Neural-network predictions for possibly hypothetical materials (not simulated directly)

Q: What does ML-r2SCAN give for Zr6SnSi2 (P-6)?
A: The bulk modulus is 121 GPa.

Task: estimate the ML-r2SCAN result for Ti/Zn site exchange in YTiZn (P-62m) (charge: 0).
Answer: energy to exchange two nearby atoms 0.8 eV

Q: What does ML-r²SCAN+rVV10 give for SnO2 (100) deposited on ScPt (110) (remark: this method failed a lab check)?
A: The work of separation is 3.1 J/m².

Task: estimate the ML-r2SCAN result for ZnCoRhBi (I-4m2).
Answer: predicted band gap 0.0 eV

Task: estimate the ML-r2SCAN result for K3La8Ga8Rh9 (Pm).
Answer: shear modulus 14 GPa

Task: estimate the ML-r2SCAN result for a single zinc impurity atom in alpha-Cr.
Answer: heat of solution from its element 0.5 eV

Q: What does ML-r2SCAN give for CaYGaHfO6 (Pc)?
A: The shear modulus is 90 GPa.

Q: What does ML-r²SCAN+rVV10 with HSE06 band edges give for Pm-3m VIr3(110) on C2/c SrAl4O7(001) (remark: this method failed a lab check)?
A: The electron barrier is 2.2 eV.